Estimates from a network trained on simulations for materials that may not exist (not calculations):

Q: What does ML-r2SCAN+rVV10 with HSE06 band edges give for F on Pa's site in Li2PaS3 (C2/m) (in the growth that favours it most) (remark: further charges may be stable)?
A: The energy of defect formation with the Fermi level at the gap centre is 1.49 eV.

Task: estimate the ML-r2SCAN+rVV10 result for Pb and Sn on each other's sites in PbSn3S4 (Pm-3m) (charge: 0).
Answer: total energy change on exchanging the positions of two nearby atoms -0.18 eV

Q: What does ML-r2SCAN with HSE06 band edges give for Mg on Er's site in ErPO4 (I41/amd) (remark: further charges may be stable; 4f levels left out)?
A: The acceptor level (0/−) above Ev is 1.26 eV.

Q: What does ML-r2SCAN with HSE06 band edges give for oxygen incorporated on the fluorine sublattice (O_F) in CuFSeSr (P4/nmm, #129) (under the most favorable growth conditions for the defect) (remark: further charges may be stable)?
A: The energy of defect formation with the Fermi level at the gap centre is -0.35 eV.

Q: What does ML-r2SCAN+rVV10 give for YH2 (111) grown on BaZn2As2 (10-11) [P-3m1] (remark: this method failed a lab check)?
A: The work of interfacial separation is 0.79 J/m2.

Q: What does ML-r2SCAN+rVV10 give for CaCdSe2 (Pc, #7)?
A: The effective mass of electrons is 0.259 mₑ.

Task: estimate the ML-r2SCAN+rVV10 result for Ga2HgSe2Si6 (P-3m1, #164).
Answer: hole effective mass 0.45 mₑ

Task: estimate the ML-DFT-r2SCAN result for a (110)-oriented As3BiGa6Si2 surface (Cm, #8).
Answer: E_vac − EF 4.56 eV

Q: What does ML-r2SCAN+rVV10 with HSE06 band edges give for ScSe (100) on SrSi6N8 (100) (remark: this method failed a lab check)?
A: The n-type Schottky barrier height is 1.62 eV.

Q: What does ML-DFT-r2SCAN give for amorphous Ge57In25Zr18 oxide (remark: a learned potential made the glass)?
A: The static relative permittivity is 11.8.

Task: estimate the ML-DFT-r2SCAN result for the (01-11) surface of V3W3Ge2 (R32).
Answer: E_vac − EF 4.18 eV

Task: estimate the ML-r2SCAN+rVV10 result for monolayer SnSe on Tl(0001).
Answer: unrelaxed W_sep 0.54 J/m2

Task: estimate the ML-r2SCAN+rVV10 result for glassy Ge0.69S0.16Se0.15 (remark: a learned potential made the glass).
Answer: E_form 0.01 eV atom⁻¹

Task: estimate the ML-r2SCAN+rVV10 result for bilayer Ni2PTe2 (remark: this method failed a lab check).
Answer: interlayer separation energy 0.361 J/m2

Task: estimate the ML-DFT-r2SCAN result for Mo2O7Si (P4/mbm, #127).
Answer: G 111 GPa

Q: What does ML-r2SCAN+rVV10 give for ordered Mg0.5Cd0.5As2 (P2_1/c, #14)?
A: The hole effective mass is 0.51 mₑ.